ML estimates for known or invented materials (not calculations):

Task: estimate the ML-r2SCAN+rVV10 result for NaBiO3(0001) [R-3] covered by TmTl(100) [Pm-3m] (remark: this method failed a lab check).
Answer: work of separation 6.4 J/m²

Task: estimate the ML-r2SCAN+rVV10 result for Ge(100) [Fd-3m] covered by PbS(110) [Fm-3m] (remark: this method failed a lab check).
Answer: work of separation 1.1 J/m²

Task: estimate the ML-r2SCAN+rVV10 result for P63/mmc K3Sb(10-10) on Cmcm InBr(010) (remark: this method failed a lab check).
Answer: work of separation 0.5 J/m²

Task: estimate the ML-r2SCAN+rVV10 result for Pd13Te3(111) [Fd-3m] covered by CaF2(111) [Fm-3m] (remark: this method failed a lab check).
Answer: work of separation 0.5 J/m²

Task: estimate the ML-r2SCAN+rVV10 result for SrSn2As2(0001) [R-3m] covered by BiOBr(001) [P4/nmm] (remark: this method failed a lab check).
Answer: work of separation 0.3 J/m²

Task: estimate the ML-r2SCAN+rVV10 result for BN(0001) [P63/mmc] covered by NdZn(110) [Pm-3m] (remark: this method failed a lab check).
Answer: work of separation 0.4 J/m²

Q: What does ML-r2SCAN+rVV10 give for P42/nmc ZrO2(100) on Cmce Bi2TeO6(010) (remark: this method failed a lab check)?
A: The work of separation is 1.8 J/m².

Task: estimate the ML-r2SCAN+rVV10 result for SiO2(10-10) [P3221] covered by SrZrO3(100) [Pm-3m], lattice match 2 (remark: this method failed a lab check).
Answer: work of separation 3.0 J/m²

Q: What does ML-r2SCAN+rVV10 give for K2SnCl6(111) [Fm-3m] covered by SnTe(100) [Fm-3m] (remark: this method failed a lab check)?
A: The work of separation is 0.3 J/m².

Task: estimate the ML-r2SCAN+rVV10 result for Ag2ZnSnS4(001) [I-42m] covered by SrS(100) [Fm-3m], lattice match 2 (remark: this method failed a lab check).
Answer: work of separation 0.7 J/m²

Task: estimate the ML-r2SCAN+rVV10 result for LuPO4(100) [I41/amd] covered by AlInAs2(100) [P-4m2] [zincblende (110)] (remark: this method failed a lab check).
Answer: work of separation 0.9 J/m²

Q: What does ML-r2SCAN+rVV10 give for I41/amd HfSiO4(101) on Pnma Sr2Si(100) (remark: this method failed a lab check)?
A: The work of separation is 1.9 J/m².

Task: estimate the ML-r2SCAN+rVV10 result for Mo(110) [Im-3m] covered by Bi(0001) [R-3m], lattice match 3 (remark: this method failed a lab check).
Answer: work of separation 1.7 J/m²

Task: estimate the ML-r2SCAN+rVV10 result for Cmc21 ZrGeTe4(010) on F-43m InAs(111)A (remark: this method failed a lab check).
Answer: work of separation 0.4 J/m²

Task: estimate the ML-r2SCAN+rVV10 result for Ga2O3(100) [C2/m] covered by Bi2MoO6(110) [Pca21] (remark: this method failed a lab check).
Answer: work of separation 0.6 J/m²

Q: What does ML-r2SCAN+rVV10 give for TiS2(0001) [P-3m1] covered by Ti(0001) [P63/mmc] (remark: this method failed a lab check)?
A: The work of separation is 3.1 J/m².

Q: What does ML-r2SCAN+rVV10 give for I4/m Hf5Te4(110) on P4bm Ba2TiSi2O8(100) (remark: this method failed a lab check)?
A: The work of separation is 0.9 J/m².

Q: What does ML-r2SCAN+rVV10 give for LaCuO2(01-12) [R-3m] covered by Pt(111) [Fm-3m], lattice match 2 (remark: this method failed a lab check)?
A: The work of separation is 1.5 J/m².

Q: What does ML-r2SCAN+rVV10 give for VFeSb(110) [F-43m] covered by TiSi(001) [Pnma] (remark: this method failed a lab check)?
A: The work of separation is 2.9 J/m².

Task: estimate the ML-r2SCAN+rVV10 result for CoAl2O4(110) [Fd-3m] covered by InGaO3(11-20) [P63/mmc] (remark: this method failed a lab check).
Answer: work of separation 2.0 J/m²

Task: estimate the ML-r2SCAN+rVV10 result for P41212 SiO2(101) on R-3m Bi2Te2Se(0001), fit 2 (remark: this method failed a lab check).
Answer: work of separation 0.7 J/m²

Q: What does ML-r2SCAN+rVV10 give for InSe(0001) [P63/mmc] covered by HfTe2(0001) [P-3m1] (remark: this method failed a lab check)?
A: The work of separation is 0.2 J/m².

Task: estimate the ML-r2SCAN+rVV10 result for P3112 V6C5(0001) on P63/mmc MoSe2(0001) (remark: this method failed a lab check).
Answer: work of separation 1.0 J/m²

Task: estimate the ML-r2SCAN+rVV10 result for SrHg(111) [Pm-3m] covered by La2Zr2O7(110) [Fd-3m] (remark: this method failed a lab check).
Answer: work of separation 0.9 J/m²